Output of a DFT surrogate for possibly hypothetical materials:

Task: estimate the ML-r²SCAN+rVV10 with HSE06 band edges result for Ag (111)/Bi₂O₃ (−101).
Answer: Schottky barrier Φn 1.54 eV

Task: estimate the ML-r²SCAN+rVV10 with HSE06 band edges result for Zn(0001) on BeO(11−20) (wurtzite structure).
Answer: Schottky barrier Φn 4.62 eV

Task: estimate the ML-r²SCAN+rVV10 with HSE06 band edges result for CuPd (110)/K-terminated KMgF₃ (001).
Answer: Schottky barrier Φn 5.57 eV

Task: estimate the ML-r²SCAN+rVV10 with HSE06 band edges result for RuAl (110)/α-silicon nitride-type Si₃N₄ (0001).
Answer: Schottky barrier Φn 3.99 eV